Surrogate-model predictions

DyH2(111) on a Ru(10-11) substrate | ML-estimated r2SCAN+rVV10 | interfacial work of separation 3.22 J/m2
P-4m2 Si3Ge(110) [diamond structure (100)] on I-42d CuBSe2(101) | ML-estimated r2SCAN+rVV10 | interfacial work of separation 1.56 J/m2
Fm-3m Co2MnGa(110) on P4/nmm LaOF(100) | ML-estimated r2SCAN+rVV10 (remark: this method failed a lab check: work of separation) | interfacial work of separation 1.54 J/m2
Ca3SiO(110) on a HfSe2(0001) substrate | ML-estimated r2SCAN+rVV10 | interfacial work of separation 0.95 J/m2
AgMg(110) on Mo-ended MoB2(0001) (rhombohedral MoB2 structure) | ML-estimated r2SCAN+rVV10 (remark: this method has passed no lab check, and failed one on pairs that react) | interfacial work of separation 3.07 J/m2
P21/c ZrO2(11-1) on Fm-3m Rb2O(100) | ML-estimated r2SCAN+rVV10 | interfacial work of separation 0.4 J/m2
R-3m PdCoO2(01-12) on C2/c BiO2(111) | ML-estimated r2SCAN+rVV10 (remark: this method failed a lab check: work of separation) | interfacial work of separation 1.87 J/m2
LaZn5(0001) on a GeS(100) substrate | ML-estimated r2SCAN+rVV10 (remark: this method failed a lab check: work of separation) | interfacial work of separation 0.9 J/m2
Cu(100) on an YPO4(110) substrate | ML-estimated r2SCAN+rVV10 (remark: this method failed a lab check: work of separation) | interfacial work of separation 0.75 J/m2
Ba3SnO(110) on a TbHg(100) substrate | ML-estimated r2SCAN+rVV10 | interfacial work of separation 1.2 J/m2
YPt2(110) on a Sr3Ti2O7(001) substrate | ML-estimated r2SCAN+rVV10 (remark: this method failed a lab check: work of separation) | interfacial work of separation 1.7 J/m2
TiAl3(101) on a NbIr(101) substrate | ML-estimated r2SCAN+rVV10 | interfacial work of separation 4.1 J/m2